Machine-learning estimates (not simulated directly).

ML-HSE06 hybrid DFT run on In₁₅Ga₅Ag₄Se₃₂ (Amm2) finished: estimated energy gap = 1.3 eV
ML-DD-r²SCANH with spin-orbit coupling run on Tl2Ba2O5 (Cmc21) finished: estimated energy gap = 2.2 eV
ML-HSE06 hybrid DFT run on Ba₆MgF₁₄ (R3̄) finished: estimated energy gap = 8.6 eV
ML-HSE06 hybrid DFT run on C₂H₄Li₂N₂O₆Cr (P2₁/c) finished: estimated energy gap = 4.4 eV
ML-HSE06 hybrid DFT run on HfVO₂ (P6₃/mmc) finished: estimated energy gap = 0.1 eV
ML-DD-r²SCANH with spin-orbit coupling run on Tl₂ReO₅ (P321) finished: estimated energy gap = 3.7 eV
ML-HSE06 hybrid DFT run on RbBiMnCl₆ (P3̄1c) finished: estimated energy gap = 4.7 eV
ML-HSE06 hybrid DFT run on B16SbAs8P7 (I-4) finished: estimated energy gap = 1.7 eV
ML-HSE06 hybrid DFT run on KYSiS4 (P21/m) finished: estimated energy gap = 3.5 eV
ML-HSE06 hybrid DFT run on Sr₂CdSbN (Cmc2₁) finished: estimated energy gap = 0.8 eV
ML-HSE06 hybrid DFT run on Lu₂Si₂O₇ (lutetium disilicate) (P1̄) finished: estimated energy gap = 6.4 eV
ML-GW (G0W0@HSE06) run on Sr2BeZnSi2 (Pca21) finished: estimated energy gap = 0.4 eV